Estimates for ideal, clean interfaces

Within ML-estimated r2SCAN+rVV10, the hexagonal Mo2GaC(0001)/cubic ZnSe(111)B interface (remark: this method failed a lab check: work of separation) is found to have a work of separation W_sep of 2.68 J/m².

the hexagonal Zr5Al3C(0001)/face-centered cubic Pt(111) interface was studied in ML-estimated r2SCAN+rVV10, where its work of separation W_sep equals 5.1 J/m².